Estimates, from a fitted model

Key facts about Ti0.52Nb0.48C
• ML-estimated Young's modulus: 511 GPa